Neural-network predictions (not simulated directly).

Crystal	Symmetry	System	Functional	Remark	Result
In0.25Al0.75Sb/Cd0.125Mg0.875Te on In0.6875Ga0.3125Sb(001)	-	-	ML-HSE06 + SOC	this method failed a lab check	valence-band offset (In0.25Al0.75Sb minus Cd0.125Mg0.875Te) 1.20 eV
GdB2 deposited on Ga2AsSb(110)	-	-	ML-r2SCAN meta-GGA	-	interfacial energy 0.25 J/m²
AgZrO(AsO4)	C2/c	-	ML-r2SCAN meta-GGA	-	conduction-band effective mass 0.49 mₑ
Fe4N(110)/Y2MoO6(100)	-	-	ML-r2SCAN+rVV10	this method failed a lab check	work of separation 2.00 J/m²
ZnSiBiSb	R3m	-	ML-DFT (PBEsol)	-	modulus of rigidity 18.9 GPa
platinum containing dissolved carbon at 650 kelvin	-	-	ML-r2SCAN meta-GGA	-	grain boundary segregation free energy -0.34 eV
V2NiS6 bilayer	-	-	ML-r2SCAN+rVV10	this method failed a lab check	work of separation 0.356 J/m²
ScAl3N4	#8	zirconium-on-scandium substitution, in the growth that favours it most	ML-r2SCAN with HSE06 band edges	further charges may be stable	formation energy (EF = Eg/2) 0.17 eV
Ba2SnO4	#123	-	ML-r2SCAN meta-GGA	-	bulk modulus K 108 GPa
MgAg2Zn9	R-3m	-	ML-r2SCAN, from the Fermi surface	-	mean intraband plasma frequency 5.41 eV
melt-quenched amorphous GaNaZrOx (Ga:Na:Zr = 77:17:6)	-	-	ML-r2SCAN+rVV10	a learned potential made the glass	mass per unit volume 4.79 g/cm^3
TiGa3 deposited on InP(001)	-	-	ML-r2SCAN with HSE06 band edges	this method failed a lab check	barrier height ΦBn 0.31 eV